Estimates, from a fitted model

ML-estimated modulus of rigidity [gigapascals]
Cd2CuO3, 44
La2BaGa2O7, 64
Ag2Ga0.5Sn0.5Se3 [Imm2, No. 44], 14
Ba3Al2Ge2, 21
ZnCu2Sn3S8, 30
La3I2H5O12, 26
W3N2 [R-3m, No. 166], 170
BaDy2Fe2O7, 72
Rh3B, 90
Rb1.99Ba0.01Hg7, 6.5
Sc2CoO4, 74
CaCo(RuO3)2, 63
Ag0.84Ir0.16, 39
Pt5W, 100
Pt0.9Sb0.1, 51
Tm4CeAsCd3S9, 28